Q: What does ML-DFT (r2SCAN) give for Rb2Na2RuO4 (space group C2/m)?
A: The electron density of states mass is 16 m_e.

Q: What does ML-DFT (r2SCAN) give for BaIrAl (space group P4/nmm)?
A: The elastic constant (C66) is 36 GPa.

Task: estimate the ML-r2SCAN + spin-orbit coupling result for Sr2RhSe3F (space group P21/m).
Answer: valence spin splitting coefficient α 0.000 eV Å

Q: What does ML-HSE06 + spin-orbit coupling give for an In0.3125Ga0.6875As0.75Sb0.25/ZnTe heterostructure, coherently strained to (001)-oriented GaP0.625Sb0.375?
A: The estimated second layer's gap is 1.5 eV.